Neural-network predictions

orthorhombic HoOsB2 [Pnma, no. 62], (101) surface plane by ML-r2SCAN meta-GGA -> work function φ 2.6 eV